Learned estimates of DFT results for materials that may not exist.

Ba₂Dy₂Al₅SiAg₃ [No. 115] by ML-r²SCAN -> bulk modulus 57 GPa
Sc2Mn2O7 [Pma2] by ML-r²SCAN -> bulk modulus 211 GPa
Ta₃S [No. 129] by ML-GGA-PBEsol -> bulk modulus 102 GPa
Ir₅CuGa₄ [No. 147] by ML-r²SCAN -> bulk modulus 244 GPa